{"formula": "body-centered tetragonal In(101)/tetragonal BiOBr(001)", "xc": "ML-r²SCAN+rVV10 with HSE06 band edges", "remark": "this method failed a lab check", "n-type Schottky barrier [eV]": -0.5}
{"formula": "monoclinic TaSb₂(101̄)/rock-salt CdO(100)", "xc": "ML-r²SCAN+rVV10 with HSE06 band edges", "remark": "this method failed a lab check", "n-type Schottky barrier [eV]": -0.8}
{"formula": "rutile RuO₂(101)/hexagonal ZnO(101̄0)", "xc": "ML-r²SCAN+rVV10 with HSE06 band edges", "remark": "this method failed a lab check", "n-type Schottky barrier [eV]": 0.6}
{"formula": "hexagonal Hf₅Si₃(101̄0)/monoclinic HfS₃(001)", "xc": "ML-r²SCAN+rVV10 with HSE06 band edges", "remark": "this method failed a lab check", "n-type Schottky barrier [eV]": 0.0}
{"formula": "antifluorite Rh₂P(111)/tetragonal Ga₂AsP(112) [zincblende (110)]", "xc": "ML-r²SCAN+rVV10 with HSE06 band edges", "remark": "this method failed a lab check", "n-type Schottky barrier [eV]": 1.1}
{"formula": "hexagonal Ti(101̄0)/CdZn₂As₂(101̄1) [P3̄m1]", "xc": "ML-r²SCAN+rVV10 with HSE06 band edges", "remark": "this method failed a lab check", "n-type Schottky barrier [eV]": 0.1}
{"formula": "L21 Co₂FeAl(110)/cubic SiGe(110)", "xc": "ML-r²SCAN+rVV10 with HSE06 band edges", "remark": "this method failed a lab check", "n-type Schottky barrier [eV]": 0.6}
{"formula": "Pbcn W2C(101) on I-42d CuBS2(110)", "xc": "ML-r²SCAN+rVV10 with HSE06 band edges", "remark": "this method failed a lab check", "n-type Schottky barrier [eV]": 1.4}
{"formula": "cubic CoSi₂(110)/hexagonal ZnO(101̄0)", "xc": "ML-r²SCAN+rVV10 with HSE06 band edges", "remark": "this method failed a lab check", "n-type Schottky barrier [eV]": 0.0}
{"formula": "rhombohedral Ni₃S₂(101̄1)/rhombohedral CaCN₂(011̄2)", "xc": "ML-r²SCAN+rVV10 with HSE06 band edges", "remark": "this method failed a lab check", "n-type Schottky barrier [eV]": 3.0}
{"formula": "cubic TbHg(110)/orthorhombic RuSb₂(110)", "xc": "ML-r²SCAN+rVV10 with HSE06 band edges", "remark": "this method failed a lab check; 4f levels left out", "n-type Schottky barrier [eV]": -0.1}
{"formula": "hexagonal Tc(101̄0)/tetragonal AgInSe₂(101)", "xc": "ML-r²SCAN+rVV10 with HSE06 band edges", "remark": "this method failed a lab check", "n-type Schottky barrier [eV]": -0.1}